# Learned estimates of DFT results

Rb3La2YTe6 (C2/m), Ba on Rb's site, in the growth that favours it most
functional: ML-r²SCAN with HSE06 band edges
remark: further charges may be stable
formation energy with Fermi level in mid gap: -0.5 eV

vanadium pentoxide (Pnma, orthorhombic), $\mathrm{Mo_{V}}$
functional: an ML model of the study of a defect (r²SCAN+rVV10, against HSE06's band edges)
remark: further charges may be stable
defect's formation energy in mid-gap, under the growth that favours it: -0.8 eV

hafnium disulfide (R3m, rhombohedral), $\mathrm{S_{i}}$, in the growth environment that most promotes this defect
functional: ML-r²SCAN+rVV10 with HSE06 band edges
remark: further charges may be stable
formation energy with Fermi level in mid gap: 1.5 eV

InSb (P63mc), Cr on In's site
functional: an ML model of the study of a defect (r²SCAN+rVV10, against HSE06's band edges)
remark: further charges may be stable
defect's formation energy in mid-gap, under the growth that favours it: 1.4 eV

lanthanum selenite (Pnma, orthorhombic), $\mathrm{Nb_{La}}$, in the growth environment that most promotes this defect
functional: ML-r²SCAN with HSE06 band edges
remark: further charges may be stable
formation energy with Fermi level in mid gap: 3.0 eV

KAlSe$_{2}$ (I4/mcm, tetragonal), $\mathrm{H_{i}}$
functional: an ML model of the study of a defect (r²SCAN, against HSE06's band edges)
remark: further charges may be stable
defect's formation energy in mid-gap, under the growth that favours it: 2.1 eV

bismuth thiophosphate (Ibca, orthorhombic), $\mathrm{As_{S}}$, in the growth environment that most promotes this defect
functional: ML-r²SCAN+rVV10 with HSE06 band edges
remark: further charges may be stable
formation energy with Fermi level in mid gap: 1.2 eV

CuIn$_{2}$PSe$_{2}$ (I$\bar{4}$m2, tetragonal), $\mathrm{Cu_{In}}$, in the growth environment that most promotes this defect
functional: ML-r²SCAN+rVV10 with HSE06 band edges
remark: further charges may be stable
formation energy with Fermi level in mid gap: 1.3 eV

cinnabar-type mercury telluride, $\mathrm{H_{i}}$, in the growth environment that most promotes this defect
functional: ML-r²SCAN+rVV10 with HSE06 band edges
remark: further charges may be stable
formation energy with Fermi level in mid gap: 1.5 eV

copper gallium diselenide (I$\bar{4}$2d, tetragonal), $\mathrm{I_{Se}}$, in the growth environment that most promotes this defect
functional: ML-r²SCAN with HSE06 band edges
remark: further charges may be stable
formation energy with Fermi level in mid gap: 1.4 eV

platinum disulfide (R$\bar{3}$m, rhombohedral), $\mathrm{Te_{S}}$, in the growth environment that most promotes this defect
functional: ML-r²SCAN+rVV10 with HSE06 band edges
remark: further charges may be stable
formation energy with Fermi level in mid gap: 0.3 eV

Sm$_{3}$TaO$_{7}$ (C222$_{1}$, orthorhombic), $\mathrm{W_{Ta}}$, in the growth environment that most promotes this defect
functional: ML-r²SCAN with HSE06 band edges
remark: further charges may be stable
formation energy with Fermi level in mid gap: -0.1 eV

Cu2CdSnSe2S2 (Fmm2), interstitial H, in the growth that favours it most
functional: ML-r²SCAN with HSE06 band edges
remark: further charges may be stable
formation energy with Fermi level in mid gap: 1.3 eV

ordered ZnSe$_{0.25}$S$_{0.75}$ (P$\bar{4}$3m, cubic), $\mathrm{Mn_{Zn}}$, in the growth environment that most promotes this defect
functional: ML-r²SCAN with HSE06 band edges
remark: further charges may be stable
formation energy with Fermi level in mid gap: 0.0 eV

bismuth indate (P2$_{1}$/m, monoclinic), $\mathrm{O_{Bi}}$, in the growth environment that most promotes this defect
functional: ML-r²SCAN+rVV10 with HSE06 band edges
remark: further charges may be stable
formation energy with Fermi level in mid gap: 3.2 eV

RbTaO3 (C2/m), interstitial Na, in the growth that favours it most
functional: ML-r²SCAN with HSE06 band edges
remark: further charges may be stable
formation energy with Fermi level in mid gap: -0.8 eV

Sr2InNbO6 (P21/c), Cl on O's site, in the growth that favours it most
functional: ML-r²SCAN with HSE06 band edges
remark: further charges may be stable
formation energy with Fermi level in mid gap: 1.5 eV

Ag$_{2}$AlBS$_{4}$ (I$\bar{4}$, tetragonal), $\mathrm{V_{Ag}}$, in the growth environment that most promotes this defect
functional: ML-r²SCAN+rVV10 with HSE06 band edges
remark: further charges may be stable
formation energy with Fermi level in mid gap: -0.3 eV

TaRuAs (F$\bar{4}$3m, cubic), $\mathrm{S_{As}}$, in the growth environment that most promotes this defect
functional: ML-r²SCAN with HSE06 band edges
remark: further charges may be stable
formation energy with Fermi level in mid gap: 1.7 eV

stannite Cu$_{2}$BeSnS$_{4}$, $\mathrm{V_{Cu}}$, in the growth environment that most promotes this defect
functional: ML-r²SCAN with HSE06 band edges
remark: further charges may be stable
formation energy with Fermi level in mid gap: 0.4 eV

Ru2SeS3 (P21), Ge on Se's site
functional: an ML model of the study of a defect (r²SCAN, against HSE06's band edges)
remark: further charges may be stable
defect's formation energy in mid-gap, under the growth that favours it: 1.5 eV

C$_{12}$H$_{17}$Cl$_{3}$N$_{2}$Pd (P$\bar{1}$, triclinic), $\mathrm{Zn_{i}}$
functional: an ML model of the study of a defect (r²SCAN+rVV10, against HSE06's band edges)
remark: further charges may be stable
defect's formation energy in mid-gap, under the growth that favours it: 3.3 eV

BaSr2MgSi2O8 (P-3m1), N on O's site, in the growth that favours it most
functional: ML-r²SCAN with HSE06 band edges
remark: further charges may be stable
formation energy with Fermi level in mid gap: 1.2 eV

ScBr3 (R-3), interstitial Cl, in the growth that favours it most
functional: ML-r²SCAN+rVV10 with HSE06 band edges
remark: further charges may be stable
formation energy with Fermi level in mid gap: 1.7 eV